{"formula": "CuNi3Fe2", "sg": "P-3m1, trigonal", "xc": "ML-DFT-r2SCAN", "resistivity × MFP along the best axis [×10⁻¹⁶ Ω m²]": 7}
{"formula": "LaSi5As2", "sg": "Immm, orthorhombic", "xc": "ML-DFT-r2SCAN", "resistivity × MFP along the best axis [×10⁻¹⁶ Ω m²]": 15}
{"formula": "Zr4AsPRh10", "sg": "Pbam, orthorhombic", "xc": "ML-DFT-r2SCAN", "resistivity × MFP along the best axis [×10⁻¹⁶ Ω m²]": 21}
{"formula": "TaPdAl2", "sg": "P4/mmm", "xc": "ML-DFT-r2SCAN", "resistivity × MFP along the best axis [×10⁻¹⁶ Ω m²]": 14}
{"formula": "Ta2Pd3Te5", "sg": "Pnma", "xc": "ML-r2SCAN+rVV10", "resistivity × MFP along the best axis [×10⁻¹⁶ Ω m²]": 59}
{"formula": "PtTeS4", "sg": "C2/m", "xc": "ML-r2SCAN+rVV10", "resistivity × MFP along the best axis [×10⁻¹⁶ Ω m²]": 299}
{"formula": "Ti2SiGa", "sg": "Cmmm, orthorhombic", "xc": "ML-DFT-r2SCAN", "resistivity × MFP along the best axis [×10⁻¹⁶ Ω m²]": 11}
{"formula": "ScZr2MnTe6", "sg": "R3, rhombohedral", "xc": "ML-DFT-r2SCAN", "resistivity × MFP along the best axis [×10⁻¹⁶ Ω m²]": 50}